Machine-learning estimates, not calculations

Formula & Space group & System & Method & Result \\
\hline
monoclinic HfO2 & P21/c & Se on O's site next to interstitial K & surrogate DFT-HSE06 & pair binding energy for E$_{F}$ at midgap (positive means attraction) 0.18 eV \\
alpha-quartz SiO$_{2}$ & - & complex of silver substituting for silicon and an interstitial copper atom (Ag$_\text{Si}$–Cu$_\text{i}$) & surrogate DFT-HSE06 & pair binding energy for (Ag$_\text{Si}$-Cu$_\text{i}$)$^{+2}$ formed from Ag$_\text{Si}^{0}$ + Cu$_\text{i}^{+2}$ (positive means attraction) 1.8 eV \\
wurtzite ZnO & P63mc & B on Zn's site next to N on O's site & surrogate DFT-HSE06 & pair binding energy for (B$_\text{Zn}$-N$_\text{O}$)$^{+1}$ formed from B$_\text{Zn}^{+1}$ + N$_\text{O}^{0}$ (positive means attraction) 0.38 eV \\
wurtzite AlN & P63mc & Hf on Al's site next to Sn on Al's site & ML-predicted DFT-HSE06 & pair binding energy for neutral defects (positive means attraction) 1.74 eV \\
sapphire (Al$_{2}$O$_{3}$) & - & complex of iron substituting for aluminum and an interstitial beryllium atom (Fe$_\text{Al}$–Be$_\text{i}$) & estimated DFT-HSE06 & pair binding energy for neutral defects (positive means attraction) 3.21 eV \\
4H-SiC & P6$_{3}$mc & complex of magnesium substituting for silicon and tin substituting for carbon (Mg$_\text{Si}$–Sn$_\text{C}$) & ML-DFT-HSE06 & pair binding energy for (Mg$_\text{Si}$-Sn$_\text{C}$)$^{+2}$ formed from Mg$_\text{Si}^{+1}$ + Sn$_\text{C}^{+1}$ (positive means attraction) 2.42 eV \\
ordered Hf$_{0.5}$Zr$_{0.5}$O$_{2}$ & Pc & complex of indium substituting for hafnium and magnesium substituting for hafnium (In$_\text{Hf}$–Mg$_\text{Hf}$), ordered alloy structure & surrogate DFT-HSE06 & pair binding energy for (In$_\text{Hf}$-Mg$_\text{Hf}$)$^{-1}$ formed from In$_\text{Hf}^{-1}$ + Mg$_\text{Hf}^{0}$ (positive means attraction) 0.76 eV \\
GaN & - & complex of phosphorus substituting for nitrogen and an interstitial copper atom (P$_\text{N}$–Cu$_\text{i}$) & ML-DFT-HSE06 & pair binding energy for (P$_\text{N}$-Cu$_\text{i}$)$^{+1}$ formed from P$_\text{N}^{0}$ + Cu$_\text{i}^{+1}$ (positive means attraction) 0.31 eV \\
diamond cubic Si & Fd-3m & Pt on Si's site next to interstitial Ni & ML-predicted DFT-HSE06 & pair binding energy for E$_{F}$ at midgap (positive means attraction) 0.53 eV \\
β-Ga2O3 & C2/m & As on O's site next to a vacancy of Ga & ML-DFT-HSE06 & pair binding energy for (As$_\text{O}$-V$_\text{Ga}$)$^{-2}$ formed from As$_\text{O}^{+1}$ + V$_\text{Ga}^{-3}$ (positive means attraction) 2.81 eV \\
GaAs & - & complex of an arsenic-on-gallium antisite and an interstitial fluorine atom (As$_\text{Ga}$–F$_\text{i}$) & estimated DFT-HSE06 & pair binding energy for E$_{F}$ at the CBM (positive means attraction) 0.35 eV \\
Si$_{2}$N$_{2}$O & Cmc2$_{1}$ & complex of gallium substituting for nitrogen and selenium substituting for oxygen (Ga$_\text{N}$–Se$_\text{O}$) & ML-DFT-HSE06 & pair binding energy for (Ga$_\text{N}$-Se$_\text{O}$)$^{-2}$ formed from Ga$_\text{N}^{-2}$ + Se$_\text{O}^{0}$ (positive means attraction) 0.68 eV \\
rutile SnO$_{2}$ & - & complex of carbon substituting for oxygen and antimony substituting for tin (C$_\text{O}$–Sb$_\text{Sn}$) & estimated DFT-HSE06 & pair binding energy for (C$_\text{O}$-Sb$_\text{Sn}$)$^{+7}$ formed from C$_\text{O}^{+6}$ + Sb$_\text{Sn}^{+1}$ (positive means attraction) -2.09 eV \\